{"formula": "AuSnGa₅Ca₆", "sg": "C2/m, No. 12", "xc": "ML-r2SCAN", "wavelength (dip in reflectance) [nm]": 473}
{"formula": "Sr2PtLi2", "sg": "C2/m", "xc": "ML-r2SCAN", "wavelength (dip in reflectance) [nm]": 433}
{"formula": "Lu₂La₂BSb₂", "sg": "I4/mmm, No. 139", "xc": "ML-r2SCAN+rVV10", "wavelength (dip in reflectance) [nm]": 531}
{"formula": "Sn₂Pd₂MgSr", "sg": "P3̄m1, No. 164", "xc": "ML-r2SCAN", "wavelength (dip in reflectance) [nm]": 443}
{"formula": "TcLa2PdPt2Ga3", "sg": "Amm2", "xc": "ML-r2SCAN", "wavelength (dip in reflectance) [nm]": 485}
{"formula": "TiGa2Sb2Pt2Rh", "sg": "P4/mmm", "xc": "ML-r2SCAN", "wavelength (dip in reflectance) [nm]": 500}
{"formula": "Al₄Zr₃Ge₄", "sg": "P4₂/ncm, No. 138", "xc": "ML-r2SCAN", "wavelength (dip in reflectance) [nm]": 492}
{"formula": "Sc2TiPt3", "sg": "Cmmm", "xc": "ML-r2SCAN", "wavelength (dip in reflectance) [nm]": 418}
{"formula": "Nb₂TiTe₆", "sg": "Pnnm, No. 58", "xc": "ML-r2SCAN+rVV10", "wavelength (dip in reflectance) [nm]": 562}
{"formula": "Al₃Ti₃C₅", "sg": "Imm2, No. 44", "xc": "ML-r2SCAN", "wavelength (dip in reflectance) [nm]": 496}
{"formula": "AgPd₂Sr₆", "sg": "P3̄1m, No. 162", "xc": "ML-r2SCAN", "wavelength (dip in reflectance) [nm]": 419}
{"formula": "AlZnPdZr", "sg": "F4̄3m, No. 216", "xc": "ML-r2SCAN", "wavelength (dip in reflectance) [nm]": 464}